Within ML-r2SCAN with HSE06 band edges, S on Al's site in AgAlSeS [Cc] (remark: further charges may be stable) is found to have a transition level above valence band (0/-1) of 1.1 eV.

magnesium oxynitride glass (N/(N+O) = 0.39) was studied in ML-r2SCAN (remark: a learned potential made the glass), where its formation energy equals -1.8 eV/atom.